Estimates for ideal, clean interfaces

Calculations on Nb3Ge(110) grown on HgCdO2(11-1) with ML-predicted r²SCAN+rVV10 (remark: this method failed a lab check: work of separation) yield an ideal work of separation of 4.1 J/m^2.
With ML-predicted r²SCAN+rVV10, we obtain for AlAs(110) grown on CuInS2(101) an ideal work of separation of 1 J/m^2.
With ML-predicted r²SCAN+rVV10, we obtain for hexagonal NbN(10-11) grown on TiB(101) an ideal work of separation of 5.7 J/m^2.
Calculations on AuZn(100) grown on LiZn(100) with ML-predicted r²SCAN+rVV10 yield an ideal work of separation of 2.8 J/m^2.
With ML-predicted r²SCAN+rVV10, we obtain for P-3m1 CaZn2P2(10-11) on Fd-3m Si(100) an ideal work of separation of 1.2 J/m^2.
Calculations on BaAgP(10-10) grown on CdTe(110) with ML-predicted r²SCAN+rVV10 yield an ideal work of separation of 0.5 J/m^2.
Calculations on NdCd(110) grown on Y2BiO2(103) with ML-predicted r²SCAN+rVV10 yield an ideal work of separation of 1.4 J/m^2.
With ML-predicted r²SCAN+rVV10, we obtain for SbI3(0001) grown on TlSbTe2(0001) an ideal work of separation of 0.2 J/m^2.
Calculations on Fm-3m SrTe(100) on P213 RuSi(100) with ML-predicted r²SCAN+rVV10 yield an ideal work of separation of 1.5 J/m^2.
With ML-predicted r²SCAN+rVV10, we obtain for CoB(110) grown on Gd2BiO2(103) an ideal work of separation of 2.1 J/m^2.
Calculations on Immm V3B4(001) on Fm-3m LiF(100) with ML-predicted r²SCAN+rVV10 (remark: this method failed a lab check: work of separation) yield an ideal work of separation of 0.6 J/m^2.
Calculations on P63/mmc Cd(0001) on I41/amd BaCu2O2(100) with ML-predicted r²SCAN+rVV10 (remark: this method failed a lab check: work of separation) yield an ideal work of separation of 0.9 J/m^2.
Calculations on MnIr(101) grown on Rh(111) with ML-predicted r²SCAN+rVV10 yield an ideal work of separation of 5.2 J/m^2.
Calculations on P4132 Mo3Al2C(110) on P42/mnm RuIn3(101) with ML-predicted r²SCAN+rVV10 (remark: this method failed a lab check: work of separation) yield an ideal work of separation of 3.2 J/m^2.
With ML-predicted r²SCAN+rVV10, we obtain for Hf(0001) grown on CuAl2(211) an ideal work of separation of 3.6 J/m^2.
Calculations on NdSe(100) grown on TaO2(100) with ML-predicted r²SCAN+rVV10 yield an ideal work of separation of 1.3 J/m^2.
With ML-predicted r²SCAN+rVV10, we obtain for P63/mmc MnAs(10-10) on Imm2 Cu2SnTe3(121) an ideal work of separation of 1 J/m^2.
With ML-predicted r²SCAN+rVV10, we obtain for NiAl(110) grown on TaIrTe4(001) an ideal work of separation of 0.8 J/m^2.
Calculations on I4/mmm VNi3(112) on P-6m2 MoC(10-10) with ML-predicted r²SCAN+rVV10 yield an ideal work of separation of 5.5 J/m^2.
With ML-predicted r²SCAN+rVV10, we obtain for Y2C(0001) grown on Li3Sb(111) (remark: this method failed a lab check: work of separation) an ideal work of separation of 0.9 J/m^2.
Calculations on the MgTiO3(0001)/Sn(100) interface with ML-predicted r²SCAN+rVV10 (remark: this method failed a lab check: a work of adhesion's change between two substrates) yield an ideal work of separation of 0.6 J/m^2.
With ML-predicted r²SCAN+rVV10, we obtain for Sr(0001) grown on SrMg2N2(0001) (remark: this method failed a lab check: work of separation) an ideal work of separation of 0.6 J/m^2.
With ML-predicted r²SCAN+rVV10, we obtain for I-42d CuInSe2(101) on C2/c Ba2ZnO3(010) an ideal work of separation of 0.5 J/m^2.
With ML-predicted r²SCAN+rVV10, we obtain for Na(110) grown on MgB2(10-11) an ideal work of separation of 1 J/m^2.
Calculations on Cd(0001) grown on CuInSe2(110) with ML-predicted r²SCAN+rVV10 (remark: this method failed a lab check: work of separation) yield an ideal work of separation of 0.6 J/m^2.
With ML-predicted r²SCAN+rVV10, we obtain for cubic C(110) grown on ZnO2H2(001) an ideal work of separation of 1.9 J/m^2.
With ML-predicted r²SCAN+rVV10, we obtain for Pa-3 ZnSe2(100) on P212121 As2O5(100) an ideal work of separation of 1.3 J/m^2.
With ML-predicted r²SCAN+rVV10, we obtain for MnPd(110) grown on GaAs(111)A (remark: this method failed a lab check: work of separation) an ideal work of separation of 1.9 J/m^2.
With ML-predicted r²SCAN+rVV10, we obtain for Cu2CdSnTe4(001) grown on Ca4P2O(001) an ideal work of separation of 0.9 J/m^2.
With ML-predicted r²SCAN+rVV10, we obtain for TiAl(001) grown on AlInN2(100) [wurtzite (11-20)] (remark: this method failed a lab check: work of separation) an ideal work of separation of 3.7 J/m^2.
With ML-predicted r²SCAN+rVV10, we obtain for ZrSi2(001) grown on Sn(110) an ideal work of separation of 1.6 J/m^2.
With ML-predicted r²SCAN+rVV10, we obtain for Rh(111) grown on MgSb2O6(100) (remark: this method failed a lab check: work of separation) an ideal work of separation of 1.8 J/m^2.